* Ga3Al on amorphous ZrO2 with 7 O/nm² between them: ML-r²SCAN (remark: a learned potential made the glass; this method failed a lab check) effective work function 4.03 eV
* Ga5As4 (No. 119): ML-optB86b-vdW predicted band gap 0.00 eV
* NiRhSi (No. 107): ML-r²SCAN energy of formation -0.61 eV per atom
* IrO2 (110) contact to WSe2 monolayer: ML-r²SCAN+rVV10 with HSE06 band edges (remark: this method failed a lab check) electron barrier 1.75 eV